Predictions of a model fitted to DFT for possibly hypothetical materials

Within ML-r²SCAN, amorphous SiO2/HfO2 with an oxide layer of 75% Ag and 25% Rb (remark: a learned potential made the glass; this method failed a lab check; the HfO2 is largely crystalline) is found to have a gate threshold voltage shift of -1.29 V.
Within ML-r²SCAN, the Ge (001)/ZrPd₃ interface is found to have an areal energy density of the interface of 0.9 J m-2.
Within ML-r2SCAN+rVV10, arsenic monoselenide(100) (space group P2₁/c, #14) (from the bulk band edges) is found to have a valence band maximum below the vacuum level of 5.3 eV.
The (11-24) surface of CaSiSeO6 (space group P-6c2) was studied in ML-r²SCAN, where its valence band maximum below the vacuum level equals 6.9 eV.
Within ML-r²SCAN, SrEu₂PtO₅ (space group P-4b2, #117) (remark: without LO-TO splitting) is found to have an ω_max(Γ) of 674 cm^-1.
CaNi₂NP (space group I4mm, #107) was studied in ML-r²SCAN, where its modulus of rigidity equals 76 GPa.
LaZnAl6 (space group P4/mmm) was studied in ML-r²SCAN, where its enthalpy of formation equals -0.2 eV atom⁻¹.
Within ML-r²SCAN, amorphous SiO2/HfO2 with an oxide layer of 75% Nb and 25% Ti (remark: a learned potential made the glass; this method failed a lab check; the HfO2 is largely crystalline) is found to have a gate threshold voltage shift of -0.20 V.
Ca₆RuAu (space group Amm2, #38) was studied in ML-r²SCAN, where its bulk elastic modulus equals 27 GPa.
Within ML-PBEsol, Cu₈Rh₇Se₃S₁₄ (space group P2/m, #10) is found to have a bulk elastic modulus of 119 GPa.
Within ML-r2SCAN+rVV10, a film of rhombohedral NiBr₂ (0001) on cubic TbMg (100), lattice match 3 (remark: this method failed a lab check) is found to have a work of separation (WoS) of 1.7 J m-2.
Hf₆Ta₂Ni₂As₃ (space group F-43m, #216) was studied in ML-r²SCAN, where its Drude plasma energy ħΩ_p equals 1.7 eV.
FeAl2Ge (space group Amm2) was studied in ML-r²SCAN, where its bulk elastic modulus equals 102 GPa.
Ba(110) on Ti-ended PbTiO3(100) (tetragonal perovskite structure) was studied in ML-r2SCAN+rVV10 with HSE06 band edges, where its electron barrier height equals 0.2 eV.
a film of tetragonal Ti₂N (210) on cubic Cu (110) was studied in ML-r2SCAN+rVV10 (remark: this method failed a lab check), where its work of separation (WoS) equals 3.5 J m-2.
Within ML-r2SCAN with HSE06 band edges, the GaP (001)/PtPb₄ interface (remark: this method failed a lab check) is found to have an electron barrier height of 1.4 eV.